Surrogate-model predictions

SrHg(100)/Gd₂BiO₂(103) junction
functional: surrogate r2SCAN+rVV10
interfacial work of separation: 1.5 J m-2